Approximate values from a learned model for possibly hypothetical materials.

When Ca2 F6 Ni1 (space group #136) (300 K) is calculated with ML-r²SCAN, the isotopically pure lattice thermal conductivity is 4.9 W/(m K).
We ran ML-r²SCAN+rVV10 on Mg2 Se1 Te3 Zn2 (space group #5) (300 K) and found that its isotopically pure lattice thermal conductivity is 9.6 W/(m K).
When Cd3 Cl4 Cu6 S12 (space group #146) (temperature: 300) is calculated with ML-r²SCAN, the mean lattice thermal conductivity with one isotope of each element at 300 K by the Boltzmann equation in r2SCAN is 0.98 W/(m K).
We ran ML-r²SCAN on MgMn2Se3 (space group Immm) and found that its mean lattice thermal conductivity with one isotope of each element at 300 K by the Boltzmann equation in r2SCAN is 3.6 W/(m K).
When O9 Sc2 Sr3 Te1 (space group #164) is calculated with ML-r²SCAN, the mean lattice thermal conductivity with one isotope of each element at 300 K by the Boltzmann equation in r2SCAN is 2.89 W/(m K).
We ran ML-r²SCAN+rVV10 on Ag3 As1 Ba3 P2 (space group #198) (temperature: 300) and found that its mean lattice thermal conductivity with one isotope of each element at 300 K by the Boltzmann equation in r2SCAN is 1.27 W/(m K).
We ran ML-r²SCAN+rVV10 on Ag1 Cs1 Se3 Th1 (space group #63) and found that its mean lattice thermal conductivity with one isotope of each element at 300 K by the Boltzmann equation in r2SCAN is 1.52 W/(m K).
When O6 Rb2 Sb1 Ta1 (space group #4) is calculated with ML-r²SCAN, the mean lattice thermal conductivity with one isotope of each element at 300 K by the Boltzmann equation in r2SCAN is 2.67 W/(m K).
We ran ML-r²SCAN on Hf15 O31 Sr1 (space group #1) (temperature: 300) and found that its mean lattice thermal conductivity with one isotope of each element at 300 K by the Boltzmann equation in r2SCAN is 5.6 W/(m K).
When Bi5 K5 S6 Te4 (space group #2) is calculated with ML-r²SCAN+rVV10, the mean lattice thermal conductivity with one isotope of each element at 300 K by the Boltzmann equation in r2SCAN is 0.72 W/(m K).
We ran ML-r²SCAN on Au2 Bi1 Er2 Gd2 Lu1 O12 (space group #1) (300 K) and found that its isotopically pure lattice thermal conductivity is 3.17 W/(m K).
When Ge1 Sn1 Te2 (space group #11) is calculated with ML-r²SCAN+rVV10, the mean lattice thermal conductivity with one isotope of each element at 300 K by the Boltzmann equation in r2SCAN is 1.68 W/(m K).
When Co1 Ni1 O4 Sn1 (space group #7) (300 K) is calculated with ML-r²SCAN+U, the isotopically pure lattice thermal conductivity is 12.5 W/(m K).
When As2 Ca1 Fe6 O24 Sr4 V2 (space group #194) (300 K) is calculated with ML-r²SCAN+U, the isotopically pure lattice thermal conductivity is 1.80 W/(m K).
We ran ML-r²SCAN on As2 Ba2 In1 Nb1 O10 (space group #36) and found that its mean lattice thermal conductivity with one isotope of each element at 300 K by the Boltzmann equation in r2SCAN is 1.23 W/(m K).
We ran ML-r²SCAN on Cu1 F5 Li1 (space group #15) (300 K) and found that its isotopically pure lattice thermal conductivity is 2.60 W/(m K).
We ran ML-r²SCAN+rVV10 on As2 Si1 (space group #62) and found that its mean lattice thermal conductivity with one isotope of each element at 300 K by the Boltzmann equation in r2SCAN is 20.0 W/(m K).
When Ca7 Mg1 O40 Ti16 (space group #42) is calculated with ML-r²SCAN, the mean lattice thermal conductivity with one isotope of each element at 300 K by the Boltzmann equation in r2SCAN is 3.09 W/(m K).
We ran ML-r²SCAN on NaBS2 (space group I-42d) (at 300 K) and found that its isotopically pure lattice thermal conductivity is 2.35 W/(m K).
When K1 Nd1 O8 S2 (space group #4) (300 K) is calculated with ML-r²SCAN, the isotopically pure lattice thermal conductivity is 1.13 W/(m K).
When Al3 Ga2 In1 P6 (space group #122) is calculated with ML-r²SCAN+rVV10, the mean lattice thermal conductivity with one isotope of each element at 300 K by the Boltzmann equation in r2SCAN is 31.5 W/(m K).
We ran ML-r²SCAN+U on C1 Ga2 Ni1 O7 (space group #60) (300 K) and found that its isotopically pure lattice thermal conductivity is 5.5 W/(m K).
When Ac2 Al1 O6 Sc1 (space group #12) (300 K) is calculated with ML-r²SCAN, the isotopically pure lattice thermal conductivity is 4.5 W/(m K).
When MgAl4SnP6 (space group P21) is calculated with ML-r²SCAN, the mean lattice thermal conductivity with one isotope of each element at 300 K by the Boltzmann equation in r2SCAN is 27.5 W/(m K).